Q: What does ML-r²SCAN give for the (100) facet of Li5(PO4)Te [P4/nmm] (from the bulk band edges)?
A: The ionization energy is 4.5 eV.

Q: What does ML-r²SCAN give for the (11-1) facet of Ca2Si [P1] (from the bulk band edges)?
A: The ionization energy is 2.8 eV.

Task: estimate the ML-HSE06 result for the (11-20) facet of Nb3BiO4F12 [R3m] (from the bulk band edges).
Answer: ionization energy 11.0 eV

Q: What does ML-r²SCAN give for the (10-10) facet of AgGaS2 [P63/mmc] (from the bulk band edges)?
A: The ionization energy is 6.1 eV.

Task: estimate the ML-r²SCAN+U result for the (111) facet of NiGa2GeO6 [C2/c] (from the bulk band edges).
Answer: ionization energy 6.8 eV

Q: What does ML-r²SCAN give for the (101) facet of Cu2ZnGeSe2S2 [C2] (from the bulk band edges)?
A: The ionization energy is 5.3 eV.

Q: What does ML-HSE06 give for the (101) facet of Ba2Ca4Mg2GeSb2P4 [P-1] (from the bulk band edges)?
A: The ionization energy is 3.4 eV.

Q: What does ML-r²SCAN+rVV10 give for the (010) facet of CsK2Cd2HgH9 [P1] (from the bulk band edges)?
A: The ionization energy is 4.9 eV.

Task: estimate the ML-r²SCAN result for the (10-1) facet of BaLaAgO3 [P21/m] (from the bulk band edges).
Answer: ionization energy 3.9 eV

Q: What does ML-HSE06 give for the (011) facet of BaDyCuTe3 [Cmcm] (from the bulk band edges) (remark: 4f levels left out)?
A: The ionization energy is 5.3 eV.

Q: What does ML-r²SCAN give for the (301) facet of CaMnOSe [Pnma] (from the bulk band edges)?
A: The ionization energy is 4.8 eV.

Task: estimate the ML-HSE06 result for the (110) facet of CaInF5 [Immm] (from the bulk band edges).
Answer: ionization energy 10.6 eV

Task: estimate the ML-r²SCAN result for the (201) facet of Sm2PdO4 [Cmce] (from the bulk band edges) (remark: 4f levels left out).
Answer: ionization energy 5.1 eV

Task: estimate the ML-HSE06 result for the (10-10) facet of La4FeOS6 [P63mc] (from the bulk band edges).
Answer: ionization energy 5.6 eV

Task: estimate the ML-HSE06 result for the (11-20) facet of NaLa3SiS7 [P63] (from the bulk band edges).
Answer: ionization energy 4.9 eV

Q: What does ML-HSE06 give for the (111) facet of Ba2CdAsP [Cmc21] (from the bulk band edges)?
A: The ionization energy is 3.0 eV.